Provenance: each value below was estimated by a machine-learned model emulating the named method, and none was calculated or measured. Some random noise has been added.

For the interfacial segregation energy for an interface between YRh2 and Si(100) containing the N_Si substitutional defect (remark: an idealized interface), the ML-predicted r²SCAN value is -2.54 eV.
Note on an interface between Zr5Ge3 (Mn5Si3 type) and Si(111) containing Sb on a host lattice site (remark: an idealized interface): bulk-to-interface segregation energy with ML-predicted r²SCAN is -1.4 eV.
The relaxed work of separation (cost per unit area of detaching the film, with the impurity on the more favourable face) for the interface between Fe(110) and caesium chloride-type RuSi(110) containing S impurities at 1.3e15 cm⁻² (remark: not checked against measurements), according to ML-predicted r²SCAN, is 0.8 J/m^2.
For the Cl-Au pair (Cl(S)–Au(i)) in cubic zinc sulfide, the binding energy of the complex (positive means attraction) for neutral pair from neutral constituents at the ML-predicted HSE level of theory is 1.4 eV.
The ML-predicted HSE binding energy (positive if they attract) (between neutral defects) for an Ag-for-Ge substitution paired with a Mg-for-Ge substitution in zinc-blende SiGe (atomically ordered alloy) is 0.2 eV.
If ML-predicted r²SCAN is used for one Te atom in place of a host Si atom at the interface between BeAu (relaxed from COD 1510595) and Si(100) (remark: an idealized interface), the resulting segregation energy (final minus initial energy as the dopant leaves the semiconductor interior for the best interface site) is -1.69 eV.
Property: work of separation (relaxed separated slabs minus the joined interface, per unit area, with the impurity on its preferred side); system: Cu(111) deposited over Mn at a coverage of 1/3 ML on Ta-ended ε-Fe2N-type Ta2N(0001) (remark: this method has passed no lab check, and failed one on pairs that react); ML-predicted r2SCAN+rVV10 value: about 3.4 J/m^2.
The work of separation obtained with ML-predicted r2SCAN+rVV10 for a film of Ir(001) on zabuyelite-type Li2CO3(001) with 12.6 Mn atoms per square nanometre at the interface (remark: this method failed a lab check: a work of adhesion's change between two substrates) is 1.2 J/m^2.
According to ML-predicted HSE, the total association energy (energy released when the vacancy and all dopants come together, all species neutral) for the dopant-decorated vacancy In2AsV in diamond cubic Si (Fd-3m, cubic) equals 5.07 eV.
Going by ML-predicted HSE, the interstitial binding energy (relative to the existing neutral cluster and a distant neutral interstitial, positive if bound) for a vacancy whose nearest neighbours include two Ge in diamond cubic Si after capturing interstitial B should be 7.35 eV.
For the complex binding energy (isolated defects minus complex) for neutral pair from neutral constituents for the H-Zr pair (H$_{i}$–Zr$_{Si}$) in zinc-blende SiGe (F$\bar{4}$3m, no. 216, ordered alloy), the ML-predicted HSE value is 1.2 eV.
For the segregation energy (best interface site versus semiconductor bulk, negative values favour pile-up) for a substitutional Ga atom at the interface of YH2 on Si(100) (remark: an idealized interface), the ML-predicted r²SCAN value is -0.9 eV.
